Surrogate-model predictions

estimated r²SCAN+rVV10 gives GeAsSe(001) [Pnna]/Y<sub>2</sub>Ti<sub>2</sub>O<sub>7</sub>(100) [Fd-3m] a work of interfacial separation of 0.32 J m-2.

estimated r²SCAN+rVV10 predicts that PtCoO<sub>2</sub>(0001) [R-3m]/KNbO<sub>3</sub>(100) [Amm2] (remark: this method failed a lab check: work of separation) has a work of interfacial separation of 0.85 J m-2.

estimated r²SCAN+rVV10 gives HoMg(110) [Pm-3m]/Tm(10-10) [P6<sub>3</sub>/mmc] a work of interfacial separation of 2.03 J m-2.

estimated r²SCAN+rVV10 predicts that Ta(110) [Im-3m]/TaB<sub>2</sub>(10-12) [P6/mmm] has a work of interfacial separation of 4.63 J m-2.

estimated r²SCAN+rVV10 predicts that Pd<sub>3</sub>Sn(100) [Pm-3m]/Pd<sub>7</sub>Se<sub>4</sub>(010) [P2<sub>1</sub>2<sub>1</sub>2] has a work of interfacial separation of 2.46 J m-2.

estimated r²SCAN+rVV10 gives Ir(100) [Fm-3m]/CuBSe<sub>2</sub>(101) [I-42d] (remark: this method failed a lab check: work of separation) a work of interfacial separation of 2.69 J m-2.

estimated r²SCAN+rVV10 predicts that P63/mmc Ru(0001) on R-3m RbYS2(0001) (remark: this method failed a lab check: work of separation) has a work of interfacial separation of 0.36 J m-2.

estimated r²SCAN+rVV10 predicts that P63/mmc Ru(0001) on R-3m SrCN2(01-12) (remark: this method failed a lab check: work of separation) has a work of interfacial separation of 1.01 J m-2.

estimated r²SCAN+rVV10 predicts that MoGe<sub>2</sub>(001) [Pnma]/Nb<sub>2</sub>GaC(10-10) [P6<sub>3</sub>/mmc] has a work of interfacial separation of 2.67 J m-2.

estimated r²SCAN+rVV10 predicts that Pd<sub>13</sub>Te<sub>3</sub>(111) [Fd-3m]/CdTe(111)A [F-43m] (remark: this method failed a lab check: work of separation) has a work of interfacial separation of 1.89 J m-2.

estimated r²SCAN+rVV10 gives CoSi<sub>2</sub>(111) [Fm-3m]/SrTl(110) [Pm-3m] a work of interfacial separation of 2 J m-2.

estimated r²SCAN+rVV10 gives LaCuOSe(102) [P4/nmm]/NaBr(100) [Fm-3m] a work of interfacial separation of 0.61 J m-2.

estimated r²SCAN+rVV10 predicts that FePt(001) [P4/mmm]/BiOBr(001) [P4/nmm] (remark: this method failed a lab check: work of separation) has a work of interfacial separation of 0.78 J m-2.

estimated r²SCAN+rVV10 gives V<sub>5</sub>Si<sub>3</sub>(101) [I4/mcm]/CuInSe<sub>2</sub>(101) [I-42d] (remark: this method failed a lab check: work of separation) a work of interfacial separation of 2.43 J m-2.

estimated r²SCAN+rVV10 predicts that Mo(111) [Im-3m]/CaMg<sub>2</sub>As<sub>2</sub>(10-11) [P-3m1] (remark: this method failed a lab check: work of separation) has a work of interfacial separation of 1.95 J m-2.

estimated r²SCAN+rVV10 predicts that a Cu(001) coating on Ta<sub>2</sub>C(0001) (remark: this method has passed no lab check, and failed one on pairs that react) has a work of separation (WoS) of 4.74 J m-2.